Estimated by a model fitted to DFT

surrogate HSE06 hybrid DFT run on zinc-blende Si0.5Ge0.5 (space group F-43m), complex formed by a vacant Ge site and a Ba-for-Ge substitution, ordered mixed crystal (remark: shallow levels aren't counted) finished: donor level (0/+) below Ec = 0.95 eV
ML-HSE06 hybrid DFT run on monoclinic zirconium dioxide, complex formed by the Li interstitial and a Li-for-Zr substitution (remark: shallow levels aren't counted) finished: donor level (0/+) below Ec = 4.4 eV
estimated HSE06 hybrid DFT run on wurtzite AlN (space group P63mc), interstitial Be next to interstitial Co (remark: shallow levels aren't counted) finished: donor level (0/+) below Ec = 1.04 eV
surrogate HSE06 hybrid DFT run on cubic scandia, complex formed by the Mn interstitial and a vacant Sc site (remark: shallow levels aren't counted) finished: double donor level (+/2+) below Ec = 4.38 eV